Estimates from a network trained on simulations for materials that may not exist.

Calculations on a HoAs(100)/4H SiC(11-20) stack, coincidence cell 2 with ML-r2SCAN+rVV10 (remark: this method failed a lab check) yield a work of separation of 1.53 J/m².
With ML-r2SCAN+rVV10, we obtain for an AlB2(0001)/HfSe2(0001) stack (remark: this method failed a lab check) a work of separation of 0.35 J/m².
With ML-r2SCAN+rVV10, we obtain for a Zr2InN(0001)/NiSi(001) stack (remark: this method failed a lab check) a work of separation of 4.17 J/m².
Calculations on Fm-3m Co(110) on Cmcm ZrSi2(021) with ML-r2SCAN+rVV10 (remark: this method failed a lab check) yield a work of separation of 3.93 J/m².
With ML-r2SCAN+rVV10, we obtain for a TiN(100)/PtSn(10-10) stack (remark: this method failed a lab check) a work of separation of 1.08 J/m².
Calculations on an InGaAs2(112) [zincblende (110)]/Cu(100) stack with ML-r2SCAN+rVV10 (remark: this method failed a lab check) yield a work of separation of 1.78 J/m².
Calculations on P4/nmm PbBrF(001) on P21/c Ca3WO6(10-1) with ML-r2SCAN+rVV10 (remark: this method failed a lab check) yield a work of separation of 0.76 J/m².
Calculations on R-3m YOF(0001) on P63/mmc WB2(0001) with ML-r2SCAN+rVV10 (remark: this method failed a lab check) yield a work of separation of 0.86 J/m².
With ML-r2SCAN+rVV10, we obtain for a TiO2(110) [P42/mnm]/YH2(111) stack, coincidence cell 2 (remark: this method failed a lab check) a work of separation of 1.99 J/m².
Calculations on I-42d MgGeP2(110) on Pnma PtSi(011) with ML-r2SCAN+rVV10 (remark: this method failed a lab check) yield a work of separation of 1.65 J/m².
Calculations on an YP(100)/NaLuS2(0001) stack with ML-r2SCAN+rVV10 (remark: this method failed a lab check) yield a work of separation of 0.40 J/m².
Calculations on an Y2C3(100)/SrTiO3(110) stack with ML-r2SCAN+rVV10 (remark: this method failed a lab check) yield a work of separation of 1.63 J/m².
With ML-r2SCAN+rVV10, we obtain for a NaI(100)/Mg2PN3(100) stack (remark: this method failed a lab check) a work of separation of 0.46 J/m².
With ML-r2SCAN+rVV10, we obtain for P-3m1 HfTe2(0001) on R-3m PtCoO2(11-20) (remark: this method failed a lab check) a work of separation of 0.76 J/m².
Calculations on a rhombohedral GeTe(11-20)/cubic CsPbBr3(100) stack with ML-r2SCAN+rVV10 (remark: this method failed a lab check) yield a work of separation of 0.32 J/m².
Calculations on a NbPd3(101)/Si(100) stack with ML-r2SCAN+rVV10 (remark: this method failed a lab check) yield a work of separation of 4.08 J/m².
With ML-r2SCAN+rVV10, we obtain for a MgV2O6(001)/YN(100) stack (remark: this method failed a lab check) a work of separation of 1.14 J/m².
Calculations on P63/mmc MoTe2(0001) on R-3m B6O(0001) with ML-r2SCAN+rVV10 (remark: this method failed a lab check) yield a work of separation of 0.64 J/m².
Calculations on a Nb3Pt(100)/hexagonal MoS2(0001) stack with ML-r2SCAN+rVV10 (remark: this method failed a lab check) yield a work of separation of 1.78 J/m².
Calculations on a Ni3P(110)/Rb2PtCl6(111) stack with ML-r2SCAN+rVV10 (remark: this method failed a lab check) yield a work of separation of 0.62 J/m².
With ML-r2SCAN+rVV10, we obtain for a cubic CuI(110)/InI(010) stack (remark: this method failed a lab check) a work of separation of 0.28 J/m².
Calculations on Fm-3m NaBr(100) on Pm-3m TlAu(110) with ML-r2SCAN+rVV10 (remark: this method failed a lab check) yield a work of separation of 0.38 J/m².
With ML-r2SCAN+rVV10, we obtain for a MnSb(10-10)/Hf(0001) stack, coincidence cell 2 (remark: this method failed a lab check) a work of separation of 2.57 J/m².
With ML-r2SCAN+rVV10, we obtain for Cmcm TiSi2(010) on P63mc ZnO(0001)A, fit 2 (remark: this method failed a lab check) a work of separation of 2.87 J/m².